amorphous Fe60Ti19Co11Si10 by ML-r2SCAN (remark: a learned potential made the glass) -> formation energy per atom -0.08 eV atom⁻¹
C(IO3)4 in P42/n by ML-r2SCAN+rVV10 -> hole effective mass 3.4 mₑ
Y2Ca3Sb4 in C2221 by ML-r2SCAN (remark: without LO-TO splitting) -> ω_max(Γ) 218 cm-1
crystalline Ta3Nb on amorphous HfO2 by ML-r2SCAN (remark: a learned potential made the glass; this method failed a lab check) -> effective work function (EWF) 3.76 eV
Ta2MnZr2O8 in C2/c, Zr vacancy hopping, ion charge: 2, path: the easiest by ML-HSE06 on a learned potential's paths -> E_m 2.37 eV
ZnCaSi2O6 in C2/c, point defect Ho_{Zn} by ML-HSE06 (remark: further charges may be stable; 4f levels left out) -> charge-state transition level (+/0) referenced to the VBM 5.76 eV
CoIn2 on SiGe(001) by ML-r2SCAN -> specific interfacial energy 0.61 J m-2
GaHf in Cmcm, (111) face by ML-PBEsol -> workfunction 4.46 eV
Sb4P3N in P2/m by ML-HSE06 -> predicted bandgap energy 0.00 eV
V2BiSe4 in P4/mmm by ML-r2SCAN (remark: without LO-TO splitting) -> ω_max(Γ) 285 cm-1
amorphous Se19In4S77 by ML-r2SCAN with HSE06's shift (remark: a learned potential made the glass; this method failed a lab check) -> predicted Tauc gap 2.06 eV
1L HfSe2/NiTe2 interface by ML-r2SCAN+rVV10 -> unrelaxed W_sep 0.28 J m-2
a-Al-Ta-O (cation ratio Al:Ta = 52:48) by ML-r2SCAN+rVV10 (remark: a learned potential made the glass) -> density ρ 5.89 g/cc
amorphous Si63Mg37 oxide by an ML model of a learned potential -> density ρ 2.46 g/cc
amorphous germanium-tellurium-selenium (44 at.% Ge, 36 at.% Te and 20 at.% Se) by ML-r2SCAN with HSE06's shift (remark: a learned potential made the glass; this method failed a lab check) -> predicted Tauc gap 0.53 eV
NpNa3O4 in Fmmm by ML-HSE06 -> optical permittivity ε_opt 3.22